Machine-learning estimates, not calculations

HfZrO4 (space group Pc), 1NN complex of a single Zn atom replacing Zr with Sc at a site normally held by Hf, an ordered alloy
functional: estimated HSE06
binding energy (attraction positive) for Sc_Hf(-1) + Zn_Zr(-2) → Sc_Hf–Zn_Zr(-3): -0.2 eV

2H-WSe2 (space group P63/mmc), Ca at a W site paired with the W vacancy
functional: estimated HSE06
remark: shallow levels aren't counted
E(-2/-3) − E_VBM: 1.3 eV

InGaZnO4 (space group P2/m), Ta(i)^+2, ordered crystalline
functional: ML-r2SCAN
diffusion barrier: 1.08 eV

3C-SiC, nearest-neighbour configuration of substitutional Nb on the Si site and O at a site normally held by C
functional: estimated HSE06
remark: shallow levels aren't counted
depth of the +1/0 level below the CBM: 0.22 eV

bixbyite In2O3, nearest-neighbour pair of one H atom in an interstitial position and an interstitial Cu atom
functional: ML-predicted HSE06
remark: shallow levels aren't counted
+3/+2 level, VBM-referenced: 1.03 eV

zinc-blende GaP, B on Ga's site next to C on Ga's site
functional: ML-predicted HSE06
binding energy (positive if they attract) (between neutral defects): 0.09 eV

wurtzite GaN, complex of a vacancy on the Ga site and a N interstitial
functional: estimated HSE06
remark: shallow levels aren't counted
(+1/0) level measured from the valence band maximum: 1.08 eV

TaC (space group Fm-3m), I_C–V_C pair, rock-salt
functional: ML-predicted r2SCAN
long-range migration barrier: 4.27 eV

C (space group Fd-3m), Cd on C moving with a neighbouring V_C carrying total charge 0, diamond-cubic
functional: estimated r2SCAN
migration barrier: 9.79 eV

La2O3, Te interstitial [+6], hexagonal
functional: ML-predicted r2SCAN
migration barrier: 2.36 eV

ZnTe (space group F-43m), interstitial chromium diffusion, zinc-blende, charge +1
functional: ML-predicted r2SCAN
energy barrier for diffusion (excluding formation): 0.53 eV

quartz-type GeO2, substitutional scandium on the germanium sublattice beside a beryllium atom occupying a germanium site
functional: ML-estimated HSE06
remark: shallow levels aren't counted
(-1/-2) level measured from the valence band maximum: 3.39 eV

rock-salt MgO, S_O-Cr_i complex
functional: ML-HSE06
remark: shallow levels aren't counted
+2/+1 level, VBM-referenced: 3.2 eV

diamond cubic Si, nearest-neighbour pair of S substituting for Si and interstitial Co
functional: surrogate HSE06
remark: shallow levels aren't counted
+1/0 level below the conduction band minimum: 0.13 eV

α-Al2O3 (space group R-3c), La on Al's site next to interstitial Cl
functional: estimated HSE06
stabilization energy of the pair in La_Al(+1) + Cl_i(+2) → La_Al–Cl_i(+3): 0.19 eV

monoclinic ZrO2, Sc on the Zr sublattice paired with the V_Zr defect at nearest-neighbour distance
functional: ML-HSE06
fixed-charge binding energy (q = -2): 0.04 eV